| crystal | symmetry | theory | estimated electronic band gap [eV] |
|---|---|---|---|
| C5 Ga6 | R-3c | ML-HSE06 | 0.72 |
| Mn6SiPo4 | I4/mmm | ML-HSE06 | 1.00 |
| Cl8 Li1 Mo3 | Cmce | ML-HSE06 | 2.50 |
| H3 La1 O12 S3 | P63 | ML-HSE06 | 7.54 |
| Fr1 I4 Mn1 Na1 | P21/m | ML-HSE06 | 4.15 |
| V(IO3)2·2H2O | P21/c | ML-HSE06 | 3.86 |
| Fe1 Li2 S4 Si1 | Pmn21 | ML-HSE06+D3 | 3.31 |
| Br2 Li5 N1 | Immm | an ML model of an optimally tuned hybrid with spin-orbit coupling | 4.37 |
| Sr24Ru5WO36 | P-1 | ML-HSE06 | 1.09 |
| Zn5Cd4Hg6S15 | C2/m | ML-HSE06 | 1.58 |
| RbBiAsPS6 | P43 | ML-HSE06 | 2.84 |
| Cr2 O16 Si5 | Cmcm | ML-HSE06 | 3.30 |
| Br31 Ca9 In6 Rh3 S1 | P-1 | ML-HSE06 | 2.01 |
| C14H12Ag2N2O4 | C2/c | ML-HSE06 | 3.50 |
| Cu1 Ga1 Hg2 Se4 | Cm | ML-HSE06+D3 | 0.18 |
| C2 Li1 Y3 | P63/mmc | ML-HSE06 | 0.00 |